Predictions of a model fitted to DFT

crystal, space group, method, electronic density of states at the Fermi level N(E_F) [per eV per atom]
triclinic Cu2 O4 Ru1, "P-1, #2", ML-r²SCAN, 0.182
LaScGaIn2, I-4m2, ML-r²SCAN, 0.62
tetragonal B1 Co9 Hf3 Na1 Si4, "I4/mcm, #140", ML-r²SCAN, 0.301
monoclinic Ba1 Pd6 Sc5, "C2/m, #12", ML-r²SCAN, 0.61
rhombohedral N4 Nb5 Pd2 Ti2, "R3m, #160", ML-r²SCAN, 0.453
orthorhombic B18 C2 Ti11, "Immm, #71", ML-r²SCAN, 0.174
tetragonal Lu2 O8 Pa1 Pb1, "I-4m2, #119", ML-r²SCAN+U, 0.292
rhombohedral B1 Bi1 Hf2, "R-3m, #166", ML-r²SCAN, 0.529